ML-r2SCAN+rVV10 with HSE06 band edges gives the Cr(110)/Cu2O(111) interface a φ_Bn of 0.83 eV.

ML-r2SCAN+rVV10 with HSE06 band edges gives the Pt(001)/YF3(001) interface a φ_Bn of 5.38 eV.